Estimates, from a fitted model

For each compound: ML-estimated incompressibility [GPa]; ML-estimated coefficient of thermal conductivity [W/(m K)]
Y₂Te₃P₆O₂₇: 61, 2.84
intermetallic LaIr₄Pb₁₂ (Im3̄): 76, 6.5
Cd₂TiO₄ (cadmium titanium oxide): 144, 2.61
intermetallic Cr₃Sn: 118, 6.4
Na₀.₅Cr₂.₅O₄ (sodium chromium oxide): 177, 5.5
LiInSc₄O₈ (lithium indium scandium oxide) (F4̄3m): 156, 5.4
Zr₃N (zirconium nitride): 139, 13.3
Ba₂SrTl₂(CuO₄)₂: 108, 1.75